Bi3Se4(0001) on SbI3(0001) by ML-r²SCAN+rVV10 with HSE06 band edges (remark: this method failed a lab check) → electron barrier 0.60 eV
orthorhombic BaAu2GeSe4 (I222) by ML-HSE06 → electronic permittivity 6.75
orthorhombic LiUTi4In2S12 (Cmc21) by ML-r2SCAN → plasma frequency 0.62 eV
orthorhombic O2NiIr (Pmm2) by ML-r2SCAN → estimated band gap 0.00 eV